Output of a DFT surrogate for known or invented materials

ML-r2SCAN+rVV10 with HSE06 band edges gives a PtIn₂(110)/tellurium dioxide (100) stack (remark: this method failed a lab check) an Ec − EF at the interface of 1.73 eV.

ML-r2SCANh predicts that LiLa₂ZnO₆ (space group P2/c, #13) has an ε∞ of 4.81.

ML-RPBE predicts that a (131)-oriented Sc₆SiSe₅ surface (space group C2/m, #12) has a RPBE ΔE_ads(*O) of -1.20 eV.

ML-r2SCAN+rVV10 with HSE06 band edges predicts that a tantalum(V) nitride (110)/strontium selenide (100) stack, lattice match 2 has a valence-band edge of Ta₃N₅ above that of SrSe of -0.49 eV.

ML-HSE predicts that the N vacancy (V_N) in Rb₃AlB₉H₃₆N₇ (space group P3̄m1, #164) (remark: further charges may be stable) has an ε(1−/0) − Ev of 5.08 eV.

ML-r²SCAN predicts that a (110)-oriented Fe₃V surface (space group Fm3̄m, #225) has a vacuum work function of 4.76 eV.

ML-r2SCAN+rVV10 predicts that a (010)-oriented H₂SeO₃ surface (space group P2₁2₁2₁, #19) has a surface energy per unit area of 0.27 J m⁻².

ML-r²SCAN predicts that the (010) surface of LaPt4In (space group Cmmm) has a surface energy per unit area of 1.32 J m⁻².

an ML model of the study of adsorption in HSE06+D4 (starting from r2SCAN's structures) predicts that a (012)-oriented Sr₂ZnGa₃ surface (space group Fmmm, #69) has an adsorption energy E_ads of OH calculated using HSE06 with the D4 dispersion correction of -1.60 eV.

ML-GGA-PBEsol gives Sc4PdZnAl2 (space group R-3m) a K0 of 91 GPa.

ML-r²SCAN gives Zr₂Pd₃Cu₂ (space group C2/m, #12) a predicted bandgap of 0.00 eV.

ML-r2SCAN+rVV10 predicts that amorphous In64W36 oxide (remark: a learned potential made the glass) has a ρ of 6.78 g/cm³.